Estimates, from a fitted model

# ML-estimated Debye temperature θ_D [kelvins]; ML-estimated rigidity [GPa]; ML-estimated mean atomic volume [Å³]; ML-estimated bulk modulus [GPa]
Ba₂Sb: 160 16.3 42 28.0
PrCoF: 280 34.6 17.5 81
LaCoAs₀.₉₇P₀.₀₃O: 343 51 17.4 98
Ti₂.₄₅Ni₂Sn₀.₅₅: 355 55 14.7 148
Ba₁₀Al₁₇Ga₂: 271 26.8 28 40.1
Zr₄Hg₂O: 242 57 18.7 135
HfGeRu2: 406 119 14.8 238
La3PtP5: 306 45.5 22 97
Ni₄IrP₁₂: 560 99 14.3 159
Li₆Ce₁₅Sn₂₂: 218 31.4 27 59
LaCo₃Si₂: 490 88 14.7 143
NbSbS2: 272 33.8 21 71
Ta₀.₇Nb₀.₃B₁.₉₉: 680 223 8.9 314
LaYTe: 204 27.5 31 54
NaRu2HSi3: 389 56 14.5 102
LaCuPO₀.₉₄F₀.₀₆: 346 51 16.7 107
Hg₃Br₂O₈: 172 13.0 16.3 36.0
EuBiTeSeS: 166 20.4 29 43.3
Ni₂Se₄Br: 221 22.4 21 43.2
V₂Sb: 315 53 16.3 116
GdAu₄: 167 32.1 19.2 121
Sb₀.₉Ga₀.₁: 192 19.7 30 38.8
Co₀.₉₄Pt₀.₀₆: 422 80 11.4 192
Al₂GeO₅: 723 92 10.7 155
IrGeSm: 279 57 19.3 135
Yb₂TiS₄: 297 38.6 21 75
Pd0.81Pt0.19: 266 53 14.8 211
Sc(AgGe)₂ (I4/mmm): 288 38.4 18.2 92
N₁₁Mo: 223 6.8 15.2 10.8
NiCdP2O7: 472 48.0 11.4 90
PAsNi₅ (Fd3̄m): 375 61 11.6 188
Sc₂BeSe₄: 289 30.7 22 69